A fitted model's guesses for known or invented materials

Calculations on La3Y2Ni20Au15 (No. 162) with ML-r²SCAN yield an absorption of a small sphere in water (700 to 1350 nm) of 4.6 μm²/μm³.
With ML-r2SCAN+rVV10, we obtain for Pr9Sb5S5 (No. 85) an absorption of a small sphere in water (700 to 1350 nm) of 7.9 μm²/μm³.
Calculations on PdAu3 (No. 166) with ML-r²SCAN yield an absorption of a small sphere in water (700 to 1350 nm) of 4.3 μm²/μm³.
With ML-r²SCAN, we obtain for Ti4N (No. 65) an absorption of a small sphere in water (700 to 1350 nm) of 4.7 μm²/μm³.
With ML-r²SCAN, we obtain for Hf3GeN2 (No. 194) an absorption of a small sphere in water (700 to 1350 nm) of 3.3 μm²/μm³.
With ML-r²SCAN, we obtain for SrGa2Si2 (Amm2) an absorption of a small sphere in water (700 to 1350 nm) of 3.4 μm²/μm³.
Calculations on LaAu10Bi (No. 47) with ML-r²SCAN yield an absorption of a small sphere in water (700 to 1350 nm) of 5.0 μm²/μm³.
Calculations on Ta5RhAm4 (No. 2) with ML-r²SCAN yield an absorption of a small sphere in water (700 to 1350 nm) of 4.2 μm²/μm³.